According to ML-r2SCAN meta-GGA, amorphous Ta57Si29Ti14 oxynitride with 10% N (remark: a learned potential made the glass) has a predicted E_g (with band tails) of 2.84 eV.
According to ML-r2SCAN+D3, amorphous Sb18Si11S49Ga22 (remark: a learned potential made the glass) has a predicted electronic band gap ignoring tail states of 1.77 eV.
According to ML-r2SCAN meta-GGA, amorphous Si54Ta24Y22 oxynitride with 23% N (remark: a learned potential made the glass) has a predicted E_g (with band tails) of 3.00 eV.
At the ML-HSE06 hybrid DFT level, amorphous Si59La41 oxynitride with 5% N (remark: a learned potential made the glass) shows a predicted E_g (with band tails) of 5.20 eV.
At the ML-HSE06 hybrid DFT level, amorphous Si55Sb45 oxynitride with 33% N (remark: a learned potential made the glass) shows a predicted E_g (with band tails) of 3.04 eV.
According to ML-HSE06 hybrid DFT, Ti₀.₃₄Si₀.₃Ta₀.₂₇Y₀.₀₉O₁.₀₄₅N₀.₆₉₇ glass (remark: a learned potential made the glass) has a predicted E_g (with band tails) of 3.10 eV.
According to ML-HSE06 hybrid DFT, 26.3Ta₂O₅-48.2TiO₂-19.7La₂O₃-5.8SiO₂ glass (mol%) (remark: a learned potential made the glass) has a predicted E_g (with band tails) of 4.52 eV.
According to ML-HSE06 hybrid DFT, La₀.₅₄Si₀.₄₄Ti₀.₀₂O₁.₀₉₃N₀.₄₂₅ glass (remark: a learned potential made the glass) has a predicted E_g (with band tails) of 4.07 eV.